Machine-learning estimates, not calculations

surrogate HSE06 predicts that the Cu_Ge-Zn_Ge pair in quartz-type GeO2 has a binding energy (positive if they attract) (Cu_Ge(-3) + Zn_Ge(-2) → Cu_Ge–Zn_Ge(-5)) of -2.66 eV.

ML-predicted HSE06 gives the nearest-neighbour configuration of Pd substituting for Si and a single O interstitial in diamond cubic Si in Fd-3m a neutral complex dissociation energy of 0.57 eV.

ML-predicted r2SCAN predicts that vacancy-mediated O_Ti (V_Ti partner) in Ti (hcp) has a migration barrier of 1.18 eV.

estimated HSE06 gives substitutional S on the Ge sublattice next to an O atom at an interstitial site in Ge-I an energy lowering upon pairing, S_Ge(+1) + O_i(0) → S_Ge–O_i(+1) of 0.47 eV.

ML-predicted HSE06 predicts that the Sr_Zr-Cr_i complex in monoclinic ZrO2 (remark: shallow levels aren't counted) has a ε(-1/-2) measured down from the conduction band edge of 0.85 eV.

ML-HSE06 gives Ta occupying one Si site as a nearest neighbour of the H interstitial in β-Si3N4 (remark: shallow levels aren't counted) an energy of the -1/-2 transition above the valence band top of 5.15 eV.

ML-estimated HSE06 gives the first-neighbour pair formed by the Li_Si substitutional defect and a single N atom replacing O in α-quartz SiO2 a binding energy (positive if they attract) (Li_Si(0) + N_O(0) → Li_Si–N_O(0)) of 3.64 eV.

ML-estimated HSE06 gives interstitial Na paired with an extra, interstitial Ni atom in baddeleyite-type HfO2 a binding energy (positive if they attract) (Fermi level at the host's own trapped hole's level) of -0.57 eV.

ML-estimated HSE06 predicts that the Mg-on-Ga substitution immediately neighbouring one Re atom in place of a host Zn atom in InGaZnO4 in P2/m (an ordered alloy) has a binding energy associated with Mg_Ga(-1) + Re_Zn(+2) → Mg_Ga–Re_Zn(+1) of 0.76 eV.

surrogate HSE06 predicts that a complex of Zr at a site normally held by Y and the La_Y substitutional defect at nearest-neighbour separation in bixbyite Y2O3 has a binding energy with pair and constituents neutral of 0.16 eV.

ML-HSE06 predicts that a single Cu atom replacing Ga adjacent to P occupying one Ga site in zinc-blende GaAs (remark: shallow levels aren't counted) has a E(+1/0) − E_VBM of 0.06 eV.

ML-HSE06 predicts that O substituting for C with an interstitial Be atom as its nearest neighbour in 4H-SiC (remark: shallow levels aren't counted) has a transition level above valence band (+2/+1) of 2.01 eV.

ML-predicted HSE06 predicts that cadmium in place of one hafnium atom next to lithium replacing a hafnium atom in HfZrO4 in Pc (an ordered alloy) has a binding energy (positive if they attract) (Fermi level at the host's own trapped hole's level) of 1.01 eV.

ML-predicted HSE06 predicts that carbon on the gallium site next to a F_N substitution in wurtzite GaN in P63mc has a binding energy (positive if they attract) (C_Ga(+1) + F_N(+2) → C_Ga–F_N(+3)) of 0.68 eV.

ML-predicted HSE06 gives the O_F substitutional defect with S on the F sublattice as its nearest neighbour in fluorite CaF2 (remark: shallow levels aren't counted) a -1/-2 level relative to the VBM of 5.45 eV.

ML-r2SCAN gives As migration by the interstitial mechanism in YF3 in Pnma (orthorhombic, charge -1) a migration barrier of 0.57 eV.